Surrogate-model predictions for possibly hypothetical materials:

With ML-r2SCAN+rVV10, we obtain for Bi(0001) on Zr-terminated SrZrO3(010) (orthorhombic perovskite structure) (remark: this method failed a lab check) a work of separation of 0.43 J/m².
Calculations on K4MnMo4O15 [P-3] with ML-r2SCAN+rVV10 yield a hole mass of 21.9 m_e.